A fitted model's guesses for possibly hypothetical materials (not calculations):

Q: What does ML-r²SCAN give for La3Ru8Cu8 (P4/mmm, tetragonal)?
A: The permittivity at 633 nm (ε2) is 28.4.

Q: What does ML-r²SCAN give for Pt2Al4Cu3 (C2/m, monoclinic)?
A: The width of hyperbolic range is 0.000 eV.

Q: What does ML-r2SCAN + SOC give for Rb2KRhF6 (Fm-3m)?
A: The valence spin splitting coefficient α is 0.0000 eV Å.

Q: What does ML-r²SCAN give for CaGa2MoO7 (Cc, monoclinic)?
A: The largest longitudinal d is 17.3 pC/N.

Q: What does ML-r2SCAN+rVV10 give for In7GaP8 (F-43m, cubic)?
A: The gap slope with pressure is 81 meV/GPa.

Q: What does ML-r²SCAN give for Ta4Co16Ag2Sn7 (R-3, rhombohedral)?
A: The elastic constant (C12) is 120 GPa.

Q: What does ML-r²SCAN give for MgTiNi2As2 (P6_3/mmc, hexagonal)?
A: The hydrostatic bulk modulus is 121 GPa.

Q: What does ML-r²SCAN give for amorphous Nb–W–B–P alloy (41 at.% Nb, 36 at.% W, 18 at.% B and 5 at.% P) (remark: a learned potential made the glass)?
A: The mean coordination is 12.0.

Q: What does ML-r2SCAN+rVV10 give for U3Ag2SeS9 (P6_3/mmc, hexagonal)?
A: The distance to the next conduction band is 0.01 eV.

Task: estimate the ML-r²SCAN result for MgTi4Pd5 (P4/mmm, tetragonal).
Answer: transverse sound speed 2.58 km/s

Task: estimate the ML-r2SCAN+rVV10 result for a film of tetragonal WSi2(110) on chalcopyrite AgAlTe2(110).
Answer: interface dipole -0.32 eV

Q: What does ML-r²SCAN give for AgMoO3 (Pm-3m, cubic)?
A: The magnetisation is 0.035 T.

Q: What does ML-r2SCAN+rVV10 shifted to the HSE06 gap give for K2ScUSe4 (P2/m, monoclinic)?
A: The birefringence at long wavelengths is 0.80.

Task: estimate the ML-r2SCAN+rVV10 result for C16H28Co2Fe2S22As4 (P-1, triclinic).
Answer: elastic constant (C66) 6.6 GPa

Q: What does ML-r2SCAN+U give for Ra3FeRhO6 (Pnma, orthorhombic)?
A: The elastic constant (C33) is 169 GPa.

Task: estimate the ML-r2SCAN + SOC result for NbSeBr6F2 (C2/m, monoclinic).
Answer: conduction spin splitting coefficient α 0.0000 eV Å